A fitted model's guesses for real and hypothetical materials

[ML-revTPSS] Cd4 Ni1 (space group Im-3m, cubic): formation energy = 0.0 eV per atom